Every entry in this file is a machine-learned estimate of what the listed functional would return, not a calculated or measured result. Some random noise has been added.

Checked the surrogate r2SCAN bulk-to-interface segregation energy for S substituting for Si at the interface that Si(001) forms with CuTe (remark: an idealized interface) and got -1.6 eV.
At the surrogate r2SCAN level, the work of separation (relaxed separated slabs minus the joined interface, per unit area, with the impurity on its preferred side) for TiN(001) on ζ-Fe2N-type Mo2C(111) with an amount of C equivalent to 1/3 ML between them (remark: not checked against measurements) is 1.09 J/m².
Surrogate HSE06 | a complex of the Zn_i defect and substitutional vanadium on the Ca site at nearest-neighbour separation in CaF2 (Fm-3m) | binding energy (neutral pair relative to its separate neutral parts, positive if bound) | 1.0 eV
Applied to a defect pair in AlN (P63mc) with the Li interstitial next to Li at a site normally held by Al, surrogate HSE06 gives the pairing energy (isolated neutral defects minus neutral pair, positive if bound) as about 5.4 eV.
As for Be substituting for Si at the interface between Ni and Si(001) (remark: an idealized interface), the interface segregation energy (referenced to the dopant inside the semiconductor, negative if the best interface site attracts it) with surrogate r2SCAN comes out at about -2.2 eV.
When the B-on-Ga substitution as a nearest neighbour of one Cd atom in place of a host In atom in In0.5Ga0.5As, with In and Ga in alternate (001) planes (the real alloy is mostly random) is treated with surrogate HSE06, the pair binding energy (neutral charge states, negative if unbound) is about 0.1 eV.
Result for the In(101)/orthorhombic perovskite-type YAlO3(100) interface with F impurities at 2.6e14 cm⁻² (remark: this method failed a lab check: a work of adhesion's change between two substrates), surrogate r2SCAN+rVV10 level, relaxed work of separation (cost per unit area of detaching the film, with the impurity on the more favourable face): about 1.4 J/m².
For the Zr interstitial sitting between the amorphous Al0.6Ti0.4O1.7 film and the Si(001) surface (remark: an idealized interface; a learned potential made the glass), the best-site segregation energy (interface minus semiconductor interior) at the surrogate r2SCAN level of theory is about -2.0 eV.
Property: relaxed film-substrate work of separation; system: Rh(111) deposited over Cr at a dose of 7.3e14 cm^-2 on FeSi-type CoSi(001) (remark: not checked against measurements); surrogate r2SCAN value: 3.7 J/m².
With the surrogate r2SCAN+rVV10 functional, the relaxed separation work for the Ta(110)/C54-type TiSi2(010) interface with an amount of Cl equivalent to 0.81 ML (remark: this method has passed no lab check, and failed one on pairs that react) works out to about 0.41 J/m².
Within surrogate r2SCAN+rVV10, the work of separation for the Rh(001)/scheelite-type BaWO4(001) boundary decorated with 14.3 atoms/nm² of C (remark: this method failed a lab check: a work of adhesion's change between two substrates) comes to 0.5 J/m².
The segregation energy (negative when the best interface site is more stable than a site inside the semiconductor) obtained with surrogate r2SCAN for the Sb-on-Si substitution in the interfacial region of V3Ge/SiGe(110) (remark: an idealized interface) is -1.13 eV.
